Within ML-HSE06 + spin-orbit coupling, the junction between ZnxCd1−xSe (x = 0.375) and AlxGa1−xP (x = 0.25), pseudomorphic on GaAs(110) (remark: this method failed a lab check) is found to have a VBO (first layer relative to the second layer) of -0.21 eV.

Within ML-r2SCAN+rVV10, amorphous Ta88Sn12 oxide (remark: a learned potential made the glass) is found to have a formation energy per atom of -2.90 eV atom⁻¹.

Within ML-DFT-r2SCAN, the Mg2Ga2O5 (110) surface (C2) is found to have an ionization potential (IP) of 6.37 eV.

a-Ga0.43Sn0.44Zn0.13Ox was studied in ML-r2SCAN+rVV10 (remark: a learned potential made the glass), where its material density equals 6.03 g/cm3.

Within ML-DFT-PBEsol, the CaIrCu (011) surface (Imma) is found to have a workfunction of 2.75 eV.

Al4Cd2Ga6Sn3O15 (Pm) was studied in ML-DFT-HSE06, where its predicted band gap equals 1.40 eV.

Tl2KInCl6 (P63/mmc) was studied in ML-r2SCAN+rVV10, where its hole effective mass equals 2.50 m_0.

a-Al-Si-O-N (cation ratio Al:Si = 72:28, N/(N+O) = 0.28) was studied in ML-DFT-r2SCAN (remark: a learned potential made the glass), where its predicted bandgap with tail states equals 3.34 eV.

the NaAlGe (112) surface (P4/nmm) was studied in ML-DFT-r2SCAN, where its workfunction equals 3.42 eV.

Within ML-DFT-HSE06, a manganese antisite on the magnesium site in MgMn2Sb2 (P-3m1) (remark: further charges may be stable) is found to have an E(+/0) - E_VBM of 0.01 eV.

Within ML-r2SCAN+rVV10, fcc Pt (100) grown on orthorhombic Li2PdO2 (001) (remark: this method failed a lab check) is found to have a work of separation per unit area of 1.24 J m⁻².

Within ML-r2SCAN+rVV10, a-Ge0.54Ti0.33La0.13Ox (remark: a learned potential made the glass) is found to have a material density of 4.37 g/cm3.

Within an ML model of a learned potential, a-TiSiOx (Ti:Si = 57:43) is found to have a mass density ρm of 3.12 g/cm3.

FeTb2O6 (Cm) (evaluated at temperature T = 300 K) was studied in ML-r2SCAN+U, where its kL (no isotope scattering) equals 5.2 W/mK.

Within ML-r2SCAN, quasi-harmonic to first order, YRuOsGa2 (I-4m2) is found to have an average linear CTE at 300 K (r2SCAN) of 8.2 ppm/°C.

Within ML-DFT-r2SCAN, a LaSb electrode on Al2O3 (remark: a learned potential made the glass; this method failed a lab check) is found to have a gate electrode EWF of 3.38 eV.

Within ML-DFT-r2SCAN, Mg2Sc3CrS8 (R-3m) (evaluated at temperature T = 300 K) is found to have a kL (no isotope scattering) of 11.4 W/mK.

Within ML-r2SCAN+rVV10, orthorhombic Pd3Te2 (110) grown on orthorhombic Ag2SiO3 (011) (remark: this method failed a lab check) is found to have a work of separation per unit area of 1.36 J m⁻².

Pb2V3O9 (P1) was studied in ML-r2SCAN+U, where its hole effective mass equals 12.5 m_0.

Within ML-DFT-r2SCAN, the (0001) surface of SrLaTa3Ni3O13 (P63/mmc) is found to have a surface energy σ of 1.17 J m⁻².

Within ML-GW (G₀W₀@r2SCAN), ZnPO3F (R-3m) is found to have a predicted band gap of 7.89 eV.

Within ML-DFT-r2SCAN, ScZr2TiBi2 (I4mm) is found to have a ρ(300 K) of 72 uOhm cm.

Within ML-r2SCAN, quasi-harmonic to first order, RbGaO2 (I-42d) is found to have an average linear CTE at 300 K (r2SCAN) of 11.3 ppm/°C.

Within ML-r2SCAN+rVV10, the Pb (110)–1L GaTe interface is found to have an unrelaxed work of separation W_sep of 0.32 J m⁻².